Surrogate-model predictions

ML-estimated HSE06 run on monoclinic ZrO2, complex of a P_O substitution and a H_i interstitial finished: energy gain upon P_O(+7) + H_i(+1) → P_O–H_i(+8) = -0.79 eV
ML-HSE06 run on tetragonal GeO2, Sb on Ge's site next to Te on O's site (remark: shallow levels aren't counted) finished: transition level above valence band (+2/+1) = 0.9 eV
surrogate HSE06 run on m-HfO2, Lu on Hf's site next to interstitial Mn finished: binding energy of the pair in charge state -2 = -0.04 eV
ML-predicted HSE06 run on sapphire (Al2O3), nearest-neighbor pair of Si at an O site and Nb in place of one Al atom (remark: shallow levels aren't counted) finished: transition level above valence band (+6/+4) = 1.61 eV
ML-predicted r2SCAN run on GaN, Cu_i^+2, wurtzite finished: energy barrier for diffusion (excluding formation) = 1.08 eV
ML-predicted HSE06 run on diamond cubic Si, interstitial Fe atom adjacent to substitutional Pt on the Si site finished: pair binding energy at total charge -1 = 0.91 eV